Q: What does ML-r2SCAN give for Cr in an hcp Co matrix (T = 650 K)?
A: The grain-boundary segregation free energy ΔG_seg is -0.17 eV.

Task: estimate the ML-r2SCAN+rVV10 with HSE06 band edges result for tetragonal zirconia-structured ZrO₂(001) covered by Pt₃Sn(111).
Answer: barrier height Φ_Bn 1.57 eV

Task: estimate the ML-r2SCAN result for an amorphous SiO₂/HfO₂ gate stack with 75% Ba–25% Po oxide dipole layer (remark: a learned potential made the glass; this method failed a lab check; the HfO2 is largely crystalline).
Answer: threshold voltage shift ΔV_th -1.342 V

Q: What does ML-HSE06 + spin-orbit coupling give for In₀.₈₁₂₅Al₀.₁₈₇₅As₀.₈₁₂₅P₀.₁₈₇₅/Ge, coherently strained to (110)-oriented Ge (remark: this method failed a lab check)?
A: The valence band offset ΔE_v (positive if lower in Ge) is -0.42 eV.

Task: estimate the ML-r2SCAN result for Ru₄CrV₃ (Pmmm, #47).
Answer: bulk modulus B_0 242 GPa

Task: estimate the ML-r2SCAN result for Th8Ta3S3O2 (Pbca).
Answer: electrical resistivity at 300 K 100 micro-ohm cm

Q: What does ML-r2SCAN+U give for Cu₃Nb₂PuTe₂O₁₄ (P1̄, #2)?
A: The average linear thermal expansion coefficient at 300 K is 8.5 ×10⁻⁶ K⁻¹.

Q: What does ML-r2SCAN give for ErMg12 (I4/mmm)?
A: The electrical resistivity at 300 K is 10.8 micro-ohm cm.

Task: estimate the ML-r2SCAN result for SnIr₂Dy₂(201) (P4/mbm, #127).
Answer: electron work function 3.69 eV

Q: What does ML-r2SCAN+rVV10 give for Bi₃AsS₆ (P2₁/m, #11)?
A: The electron effective mass m* is 0.36 m0.

Task: estimate the ML-r2SCAN, quasi-harmonic to first order result for YF₃ (Pm3̄m, #221).
Answer: α_V/3 at 300 K (r2SCAN) 5.3 ×10⁻⁶ K⁻¹

Q: What does ML-r2SCAN give for the (114) surface of HfZrO4 (I41/a) (from the bulk band edges)?
A: The IP is 7.95 eV.

Task: estimate the ML-r2SCAN result for YZnLa₂S₅ (Cmc2₁, #36).
Answer: Drude plasma energy ħΩ_p 2.22 eV

Q: What does ML-r2SCAN+rVV10 give for Pd₃Ag₂Te₈ (C2/m, #12)?
A: The Drude plasma energy ħΩ_p is 3.04 eV.

Task: estimate the ML-r2SCAN+rVV10 with HSE06 band edges result for trigonal SiO₂(101̄0) grown on CdZnTe₂(100) [zincblende (110)].
Answer: valence band offset ΔE_v (positive if lower in CdZnTe₂) -3.58 eV

Q: What does an ML model of a dielectric-dependent hybrid + spin-orbit coupling give for K0.5Na0.5NbO3/LaScO3 on CaZrO3(001) (remark: this method failed a lab check)?
A: The conduction band offset ΔE_c (positive if lower in K₀.₅Na₀.₅NbO₃) is 3.15 eV.

Q: What does ML-r2SCAN give for ordered Ba₀.₅Ca₀.₅Ag(110) (P4/mmm, #123)?
A: The electron work function is 2.54 eV.

Q: What does an ML model of the study of adsorption in HSE06+D4 (starting from r2SCAN's structures) give for Mg₃GeI₂(010) (C2/m, #12)?
A: The ΔE_ads(CO) at the HSE06-D4 level is -0.54 eV.

Q: What does ML-HSE06 give for AcScGaBiO6 (I41md)?
A: The ε_inf is 4.81.

Task: estimate the ML-DD-RSH-CAM result for Si on Al's site in GaAl3N4 (Cm) (remark: further charges may be stable).
Answer: trap level E_t − E_v (+/0) 5.69 eV

Q: What does ML-r2SCAN+rVV10 give for a-Si–Y–Sr–O (29.6 at.% Si, 3.1 at.% Y, 1.7 at.% Sr and 65.6 at.% O) (remark: a learned potential made the glass)?
A: The formation energy relative to the pure elements is -3.06 eV/atom.

Task: estimate the ML-HSE06 + spin-orbit coupling result for In₀.₁₈₇₅Al₀.₁₂₅Ga₀.₆₈₇₅As/InₓGa₁₋ₓAs (x = 0.25), coherently strained to (001)-oriented InP (remark: this method failed a lab check).
Answer: conduction band offset ΔE_c (positive if lower in In₀.₁₈₇₅Al₀.₁₂₅Ga₀.₆₈₇₅As) -0.16 eV

Task: estimate the ML model of the study of a defect (r2SCAN, against HSE06's band edges) result for the fluorine interstitial (Fᵢ) in Al₂Si₂O₇ (C2/c, #15) (remark: further charges may be stable).
Answer: defect formation enthalpy at mid-gap E_F under the growth conditions most favourable to the defect 1.39 eV

Task: estimate the ML-r2SCAN+rVV10 result for a-Si–Al–O–N (35 at.% Si, 1.1 at.% Al, 48.6 at.% O and 15.3 at.% N) (remark: a learned potential made the glass).
Answer: formation energy relative to the pure elements -2.42 eV/atom